1. bilayer YS3: ML-r2SCAN+rVV10 (remark: this method failed a lab check) separation work 0.33 J m-2
2. Cl2TeS2 bilayer: ML-r2SCAN+rVV10 (remark: this method failed a lab check) separation work 0.23 J m-2
3. WCu2Se4 bilayer: ML-r2SCAN+rVV10 (remark: this method failed a lab check) separation work 0.31 J m-2
4. GeP2 bilayer: ML-r2SCAN+rVV10 (remark: this method failed a lab check) separation work 0.30 J m-2
5. La2PI2 bilayer: ML-r2SCAN+rVV10 (remark: this method failed a lab check) separation work 0.21 J m-2
6. bilayer GaSnS3: ML-r2SCAN+rVV10 (remark: this method failed a lab check) separation work 0.27 J m-2
7. MoZnTeO6 bilayer: ML-r2SCAN+rVV10 (remark: this method failed a lab check) separation work 0.54 J m-2
8. ZrTiTe4 bilayer: ML-r2SCAN+rVV10 (remark: this method failed a lab check) separation work 0.34 J m-2
9. Nb2O5 bilayer: ML-r2SCAN+rVV10 (remark: this method failed a lab check) separation work 0.44 J m-2
10. Zr2SiPTe2 bilayer: ML-r2SCAN+rVV10 (remark: this method failed a lab check) separation work 0.41 J m-2
11. WBrSe bilayer: ML-r2SCAN+rVV10 (remark: this method failed a lab check) separation work 0.30 J m-2
12. CoC2N2S2 bilayer: ML-r2SCAN+rVV10 (remark: this method failed a lab check) separation work 0.22 J m-2
13. Ta2NiS6 bilayer: ML-r2SCAN+rVV10 (remark: this method failed a lab check) separation work 0.33 J m-2
14. V2O5 bilayer: ML-r2SCAN+rVV10 (remark: this method failed a lab check) separation work 0.43 J m-2
15. Pb2Bi2S5 bilayer: ML-r2SCAN+rVV10 (remark: this method failed a lab check) separation work 0.29 J m-2
16. LuCuP2Se6 bilayer: ML-r2SCAN+rVV10 (remark: this method failed a lab check) separation work 0.26 J m-2